Ta4ZnC3 (P63/mmc) by ML-r²SCAN => interband imaginary permittivity ε″ at 0.75 eV 38.9
Sc2CdAs12S7 (I212121) by ML-r2SCAN and HSE06 => square of the largest thickness-shear coupling factor k 0.7 %
F5 K1 Na1 Y1 (C2/c) by ML-r2SCAN with spin–orbit coupling => spin-splitting parameter α of the valence band 0.0000 eV Å
Dy3 Hf1 Mn2 Si3 (I-42m) by ML-r²SCAN => absorption cross section per unit volume of a small sphere in water from 400 to 700 nm 15.6 μm²/μm³
Ga11 V1 Y1 (Imm2) by ML-r²SCAN => minimum plasma frequency 2.86 eV
Co2 Ga1 O16 P6 Rh1 Zn2 (R-3) by ML-r2SCAN+U => m*_DOS (electrons) 13.3 m₀
Al2 Cr1 Cu1 Ir2 Nb2 (P-4m2) by ML-r²SCAN => elastic constant C44 123.1 GPa
Ge2 Ni1 O6 Zn1 (C2/c), at 300 K by ML-r2SCAN+U => phonon thermal conductivity 7.7 W/m·K
Ni3 S3 Se3 Sr1 (P4mm) by ML-r2SCAN+rVV10 => absorption cross section per unit volume of a small sphere in water from 700 to 1350 nm 7.50 μm²/μm³
Co3 F8 Zn1 (C222), at 300 K by ML-r2SCAN+U => lattice contribution to the thermal conductivity with 100 nm grains 3.31 W/m·K
Cd2 F7 Li3 (C2) by ML-r2SCAN+U and HSE06 => ωLO,max 583 cm-1
La2 O3 (Pnma), antisite lanthanum on the oxygen sublattice, in the growth that favours it most by ML-r2SCAN+rVV10 with HSE06 band edges (remark: further charges may be stable) => formation energy E_f of the defect with charge +2 for a Fermi level at the top of the valence band -3.66 eV